ML-r2SCAN meta-GGA gives hexagonal Gd$_{30}$Zn$_9$CoNi$_2$ (#194) a ħω_p of 1.4 eV.
ML-r2SCAN+rVV10 predicts that bilayer V2NiSe4 (remark: this method failed a lab check) has a W$_{sep}$ of 0.38 J m-2.
an ML model of a dielectric-dependent hybrid + SOC predicts that the β-Al$_{0.25}$In$_{0.5}$Ga$_{1.25}$O$_3$–β-(In$_x$Ga$_{1-x}$)$_2$O$_3$ (x = 0.25) heterointerface, pseudomorphic on β-Al$_{0.75}$Ga$_{1.25}$O$_3$(001) (remark: this method failed a lab check) has a CBO (second layer relative to the first layer) of -0.1 eV.
ML-HSE06 hybrid DFT gives monoclinic BaNaAuGeSe$_4$ (#5) a high-frequency dielectric constant ε$_∞$ of 5.8.
ML-r2SCAN with HSE06's shift gives Al$_{17.6}$Si$_{13.1}$K$_{7.4}$Ca$_{2.9}$O$_{59.1}$ glass (remark: a learned potential made the glass; this method failed a lab check) a predicted E$_{Tauc}$ of 5.9 eV.
ML-r2SCAN+rVV10 with HSE06 band edges predicts that Bi$_2$SiO$_5$ (100) [Cmc2$_1$] on top of BN (110) [F$\bar{4}$3m] has a VBO (film relative to the substrate) of -1.0 eV.
ML-r2SCAN meta-GGA gives a (1$\bar{1}$2)-oriented surface of triclinic DyYNdAlO$_6$ (#2) (remark: 4f levels left out) a VBM depth below vacuum of 6.2 eV.
ML-r2SCAN+U gives orthorhombic La$_2$Y$_2$Ga$_3$FeO$_{12}$ (#62) an incompressibility of 190 GPa.